Calculated results with some random noise added

According to approximate hybrid DFT (HSE06), C on O's site next to Mg on Hf's site in HfO2 [Pca21] (remark: the host may rearrange around C_O(+4)) has an E_bind for (C_O–Mg_Hf)•• formed from C_O•••• + Mg_Hf′′ (energy released on pairing) of 2.9 eV. According to approximate hybrid DFT (HSE06), As substituting for Ge paired with Ga substituting for Ge in rutile GeO2 [P42/mnm, tetragonal] has an E_bind for neutral defects (energy released on pairing) of 4.15 eV. According to approximate hybrid DFT (HSE06), Ga on Al's site next to interstitial N in wurtzite AlN [P63mc] has an E_bind for (Ga_Al–N_i)′ formed from Ga_Al× + N_i′ (energy released on pairing) of -0.68 eV. According to approximate hybrid DFT (HSE06), N on O's site next to Y on Hf's site in HfSiO4 [I41/amd] has an E_bind for (N_O–Y_Hf)′ formed from N_O× + Y_Hf′ (energy released on pairing) of -0.22 eV. At the approximate hybrid DFT (HSE06) level, N on O's site next to a vacancy of Zn in InGaZnO4 [P2/m] (an ordered alloy) (remark: N_O–v_Zn can rearrange into a lower defect) shows an E_bind for n-type limit, EF = Ec (energy released on pairing) of -0.63 eV. According to approximate hybrid DFT (HSE06), C substituting for N paired with Mn substituting for Ga in GaN has an E_bind for (C_N–Mn_Ga)× formed from C_N′ + Mn_Ga• (energy released on pairing) of 1.47 eV. According to approximate hybrid DFT (HSE06), Sn substituting for Si paired with the Li interstitial in alpha-quartz SiO2 has an E_bind for neutral defects (energy released on pairing) of 2.61 eV. At the approximate hybrid DFT (HSE06) level, Ga substituting for Si paired with S substituting for C in 4H-SiC shows an E_bind for p-type limit, EF = Ev (energy released on pairing) of 1.06 eV.